| formula | symmetry | system | method | remark | result |
|---|---|---|---|---|---|
| cubic Co2CuGa | Fm-3m, no. 225 | (210) facet | ML-DFT-r2SCAN | - | vacuum work function 4.46 eV |
| K(110) on a lithium niobate-structured LiTaO3(11−20) substrate | - | - | ML-r2SCAN+rVV10 with HSE06 band edges | - | n-type Schottky barrier height 0.32 eV |
| ScNiGa2 on CdSe(10-10) | - | - | ML-r2SCAN with HSE06 band edges | this method failed a lab check | n-type Schottky barrier height -0.31 eV |
| In0.75Ga0.25As0.8125Sb0.1875/InxGa1−xAs (x = 0.9375), coherently strained to (001)-oriented In0.81Al0.19As | - | - | ML-HSE06 + SOC | this method failed a lab check | conduction band offset E_c(In0.9375Ga0.0625As) − E_c(In0.75Ga0.25As0.8125Sb0.1875) -0.08 eV |
| a-Si30.2Sc5.8O53.8N10.2 | - | - | ML-DFT-r2SCAN | a learned potential made the glass | formation energy per atom (ΔE_f) -2.67 eV per atom |
| a-As-Ag (14 at.% Ag, balance As) | - | - | ML-r2SCAN with HSE06's shift | a learned potential made the glass; this method failed a lab check | predicted Tauc-plot optical bandgap 0.50 eV |
| triclinic Bi36W5AsO72 | P-1, no. 2 | - | ML-DFT-r2SCAN | - | ΔH_f -1.48 eV per atom |
| monoclinic hafnium fluoride | P2_1/c, no. 14 | (001) facet, from the bulk band edges | ML-DFT-r2SCAN | - | IP 11.29 eV |
| monoclinic dilithium peroxide | C2/m, no. 12 | sulfur substituting for oxygen | ML-r2SCAN with HSE06 band edges | further charges may be stable | (+/0) defect level above the top of the valence band 1.18 eV |
| a-Al42.6O44.2N13.2 | - | - | ML-r2SCAN+rVV10 | a learned potential made the glass | Young's modulus 181 GPa |
| rhombohedral La4MnP2IrBr9 | R-3m, no. 166 | - | ML-DFT-HSE06 | - | predicted band-gap energy 1.16 eV |
| orthorhombic NbCoAl2 | Amm2, no. 38 | - | ML-DFT-r2SCAN | - | ΔH_f -0.34 eV per atom |
| tetragonal CaSm2Cu5Sn2Te2O9 | I4/mmm, no. 139 | - | ML-r2SCAN+rVV10 | 4f levels left out | predicted band-gap energy 0.00 eV |
| amorphous Si67Sc33 oxynitride with 18% N | - | - | an ML model of a learned potential | - | density 2.83 g cm⁻³ |
| cubic BAs(100) on top of orthorhombic AlGaN2(010) [wurtzite (10-10)] | - | - | ML-r2SCAN+rVV10 with HSE06 band edges | - | valence band offset E_v(BAs) − E_v(AlGaN2) 2.77 eV |
| Al0.375In0.625N/AlN on GaN(10−10) | - | - | ML-HSE06 + SOC | this method failed a lab check | conduction band offset E_c(AlN) − E_c(Al0.375In0.625N) 1.72 eV |